Estimates, from a fitted model

Columns: ML-estimated m_e* [free electron masses]; ML-estimated enthalpy of formation from the elements [eV per atom]; ML-estimated mean atomic volume [Å³]; ML-estimated thermal conductivity [W/(m K)]; ML-estimated Debye characteristic temperature [K]
zinc silver arsenide (ZnAgAs) 0.104, -0.13, 18.55, 1.6, 230